In place of calculations or measurements, all entries below give a machine-learned model's estimate of what the named method would yield. Some random noise has been added.

We consider Ir(111) deposited over B at an areal density of 3.0 nm^-2 on wurtzite-type GaN(10-10) (remark: this method failed its lab check), for which the ML-r2SCAN+rVV10 work of separation is about 2.97 J/m².
The ML-r2SCAN prediction for the relaxed work of adhesion of an overlayer of In(101) on rock salt-type VN(001) with 4.5e14 Al atoms per square centimetre at the buried interface (remark: not checked against measurements) is 0.99 J/m².
Modelling a layer of Ti(0001) on a substrate of BaO-ended cubic perovskite-type BaZrO3(001) with S impurities at 1.1e15 cm⁻² sandwiched between them (remark: not checked against measurements) with ML-r2SCAN, one finds that the relaxed separation energy per unit area is 1.1 J/m2.
The ML-r2SCAN prediction for the relaxed work of adhesion of the Nb(110)-on-BaF2(110) (fluorite structure) interface carrying H at a dose of 4.5e14 cm^-2 (remark: not checked against measurements) is about 0.3 J/m2.
